Properties predicted by machine learning for known or invented materials (not simulated directly)

With ML-DFT (r2SCAN), we obtain for Sr$_{5}$Lu$_{2}$Bi$_{3}$As$_{5}$Se$_{5}$ in #1 an estimated band-gap energy of 0.6 eV. With ML-HSE06 with spin-orbit coupling where it matters, over all directions, we obtain for HfZn$_{6}$Si$_{4}$O$_{16}$ in #4 a conduction-band effective mass of 0.4 m_0. With ML-DFT (r2SCAN), we obtain for Ca$_{2}$OSe in #62 a G-modulus of 33 GPa. Calculations on CsCaYTe$_{3}$ in #11 with ML-r²SCAN+rVV10 yield a bulk modulus B$_{0}$ of 26 GPa. Calculations on the zinc blende-structured BN(110)–Ir(001) interface with ML-r²SCAN+rVV10 with HSE06 band edges yield an n-SBH of 3.4 eV. Calculations on C4H16Br4P2O2Pb in P21/c with ML-r²SCAN+rVV10 yield a conduction-band effective mass of 0.6 m_0. With ML-r²SCAN+rVV10, we obtain for GeSb$_{2}$Cl$_{2}$ in #164 a bulk modulus B$_{0}$ of 21 GPa. With ML-DFT (r2SCAN), we obtain for CsTa2Ga9Ir6Au5 in P-3m1 an unscreened plasma frequency of 3.4 eV. Calculations on Ta(110)/ML SnSe$_{2}$ with ML-r²SCAN+rVV10 yield an unrelaxed interfacial cleavage energy of 6.9 J/m^2. With ML-DFT (r2SCAN), we obtain for the (112) surface of Rh2VGa in I4/mmm a work function φ of 4.6 eV. Calculations on Tl$_{3}$LiO$_{2}$ in #167 with ML-DFT (r2SCAN) yield an ε$_{∞}$ (r2SCAN) of 9. Calculations on Cl on Se's site in ZnGa2Se4 in I-4 (in the growth that favours it most) with ML-r²SCAN with HSE06 band edges (remark: further charges may be stable) yield a ΔH$_{f}$ (E$_{F}$ = E$_{VBM}$ + E$_{g}$/2) of 0.7 eV. Calculations on the (301) surface of CoIr$_{8}$ in #139 with an ML model of the study of adsorption in HSE06+D4 (starting from r²SCAN's structures) yield a S adsorption energy (HSE06+D4) of -2.4 eV. With ML-DFT (r2SCAN), we obtain for MgCr2O4 in Fd-3m (at 300 K) a k$_{L}$ (no isotope scattering) of 59 W/m·K. Calculations on AuMnGe in #62 with ML-DFT (r2SCAN) yield a G-modulus of 25 GPa. With ML-r²SCAN+rVV10, we obtain for the RuB$_{2}$(110)–Be(0001) interface (remark: this method failed a lab check) a work of separation of 3.4 J/m^2. Calculations on Sn$_{2}$TeSe in #6 with ML-r²SCAN+rVV10 (remark: without LO-TO splitting) yield a highest phonon wavenumber at q = 0 (without LO–TO splitting) of 148 cm-1. Calculations on F$_{\mathrm{Se}}$ in CsAsSe$_{2}$ in #61 with ML-r²SCAN+rVV10 with HSE06 band edges (remark: further charges may be stable) yield a (1-/0) defect level above the top of the valence band of 1.1 eV. With ML-DFT (r2SCAN), we obtain for neutral Va$_{\mathrm{O}}$ in In$_{3}$(AsO$_{4}$)$_{2}$ in #220 (O-rich conditions) an E$_{form}$ of 2.3 eV. Calculations on amorphous iron-cobalt-boron-phosphorus (48 at.% Fe, 9 at.% Co, 21 at.% B and 22 at.% P) with ML-DFT (r2SCAN) (remark: a learned potential made the glass) yield a ρ of 6.6 g/cm^3. With ML-DFT (r2SCAN), we obtain for CrMnB4 in P6/mmm a bulk modulus B$_{0}$ of 214 GPa. Calculations on amorphous La57Ge43 oxynitride with 30% N with an ML model of a learned potential yield a ρ of 5.5 g/cm^3. Calculations on the (010) surface of La2Ni2Ag in Cmmm with an ML model of the study of adsorption in HSE06 (starting from r²SCAN's structures) yield an adsorption energy E$_{ads}$ of H$_{2}$O calculated with the HSE06 hybrid functional of -0.6 eV. Calculations on Na$_{3}$NiCo$_{3}$O$_{8}$ in #166 with ML-r²SCAN+U yield a conduction-band effective mass of 1.6 m_0. Calculations on amorphous La0.6Zr0.4O1.7 on GaSb with ML-r²SCAN with hybrid band edges (remark: a learned potential made the glass; this method failed a lab check) yield a CBO (La$_{0.6}$Zr$_{0.4}$O$_{1.7}$ relative to GaSb) of 2.2 eV. With ML-DFT (r2SCAN), we obtain for the Zr$_{2}$Si–AlGaN$_{2}$(000-1) interface an interface energy of -0.6 J/m^2. With an ML model of a learned potential, we obtain for a-La-Al-Si-O (cation ratio La:Al:Si = 50:37:13) a ρ of 4.8 g/cm^3. With ML-r²SCAN+rVV10, we obtain for CoSi$_{2}$(110)/ML SnSe$_{2}$ an unrelaxed interfacial cleavage energy of 3.5 J/m^2. With ML-DFT (r2SCAN), we obtain for Sr4BiV6MoO22 in P1 an effective mass (holes) of 13 m_0. With ML-DD-RSH-CAM, we obtain for Mg on Sm's site in BaSm2PtO5 in P4/mbm (remark: further charges may be stable; 4f levels left out) a (1-/0) defect level above the top of the valence band of 0.9 eV. With ML-r²SCANh, we obtain for InGa$_{2}$P$_{3}$ in #9 a static dielectric constant of 11. Calculations on Ti(10-11)/ML HfSe$_{2}$ with ML-r²SCAN+rVV10 yield an unrelaxed interfacial cleavage energy of 2.4 J/m^2.